# Properties predicted by machine learning for possibly hypothetical materials (not simulated directly)

[ML-r2SCAN] monoclinic In4WO5 (space group No. 12), (001) surface: vacuum work function = 4.01 eV
[ML-r2SCAN+rVV10] amorphous Sc2O3-ZrO2 (molar ratio 48.1:51.9) (remark: a learned potential made the glass): ΔE_form = -3.74 eV atom⁻¹